# Machine-learning estimates for possibly hypothetical materials (not simulated directly)

## Cu1 Dy1 In8 Nb1 in C2/c, No. 15
ML-PBEsol results
ρ(300 K): 35 μΩ·cm

## Nb3 O11 Pb5 Pr2 in Cccm, No. 66
ML-r2SCAN results
ρ(300 K): 35 μΩ·cm

## Al1 Pt1 Sr1 in Cmcm, No. 63
ML-r2SCAN results
ρ(300 K): 21 μΩ·cm

## Ba3 La1 Mg12 Y2 in P6_3/mmc, No. 194
ML-r2SCAN results
ρ(300 K): 88 μΩ·cm

## Al3 Cu14 Rh1 Sc1 in C222, No. 21
ML-PBEsol results
ρ(300 K): 15 μΩ·cm

## tin in I4/mmm, No. 139
ML-PBEsol+SOC results
ρ(300 K): 9 μΩ·cm

## Ir3 Rh7 in C2/m, No. 12
ML-r2SCAN results
ρ(300 K): 8 μΩ·cm

## W4Co4B3C in I4/mmm
ML-PBEsol results
ρ(300 K): 42 μΩ·cm

## La1 Rh3 in Pm-3m, No. 221
ML-r2SCAN results
ρ(300 K): 21 μΩ·cm

## Cu1 Tc4 Ti5 in P4/mmm, No. 123
ML-r2SCAN results
ρ(300 K): 18 μΩ·cm

## Au9 Bi3 Rb6 Rh2 Sr12 in R-3m, No. 166
ML-r2SCAN results
ρ(300 K): 94 μΩ·cm

## Y4As3P in C2/m
ML-PBEsol results
ρ(300 K): 28 μΩ·cm

## Ni3 P4 Pt1 V4 in P4_2/mcm, No. 132
ML-PBEsol results
ρ(300 K): 79 μΩ·cm

## Pd2 Pt2 Ra12 Te19 in P-3m1, No. 164
ML-r2SCAN results
ρ(300 K): 126 μΩ·cm

## Ta2 Zn1 Zr1 in P4/mmm, No. 123
ML-PBEsol+SOC results
ρ(300 K): 44 μΩ·cm

## Ag3 In1 Zn2 in Pmmn, No. 59
ML-r2SCAN results
ρ(300 K): 8 μΩ·cm

## Bi6 Mn6 Pd4 Sb1 in Amm2, No. 38
ML-r2SCAN results
ρ(300 K): 55 μΩ·cm

## Al2 Ge3 Sn1 in Pmmn, No. 59
ML-PBEsol results
ρ(300 K): 29 μΩ·cm

## Ag4 P3 in Pnna, No. 52
ML-r2SCAN results
ρ(300 K): 42 μΩ·cm

## As4 Cr3 Fe1 in Pm, No. 6
ML-PBEsol+SOC results
ρ(300 K): 97 μΩ·cm

## C1 Fe2 Ge2 Lu1 in P-3m1, No. 164
ML-PBEsol results
ρ(300 K): 65 μΩ·cm

## iridium monoboride in I4_1/amd, No. 141
ML-r2SCAN results
ρ(300 K): 12 μΩ·cm

## B1 Co3 Mg1 Ni1 Y2 in Pnma, No. 62
ML-r2SCAN results
ρ(300 K): 50 μΩ·cm

## P1 Sn3 Sr1 in P4/nmm, No. 129
ML-PBEsol+SOC results
ρ(300 K): 37 μΩ·cm

## Ca5 Ge3 Ir3 Sr3 in Pnma, No. 62
ML-r2SCAN results
ρ(300 K): 128 μΩ·cm

## Au1 Sn1 Sr1 in Imm2, No. 44
ML-r2SCAN results
ρ(300 K): 41 μΩ·cm

## Au2 Nb1 Ti1 in P4mm, No. 99
ML-r2SCAN results
ρ(300 K): 20 μΩ·cm

## Al1 Hf6 N4 in P6_3/mmc, No. 194
ML-r2SCAN results
ρ(300 K): 61 μΩ·cm

## Zr2AlC in P63/mmc
ML-r2SCAN results
ρ(300 K): 19 μΩ·cm

## NiAg2Sn6 in I4/mmm
ML-r2SCAN results
ρ(300 K): 16 μΩ·cm

## C14 TaV2
ML-r2SCAN results
ρ(300 K): 104 μΩ·cm

## NdPdP2 in Cmcm
ML-r2SCAN results
ρ(300 K): 33 μΩ·cm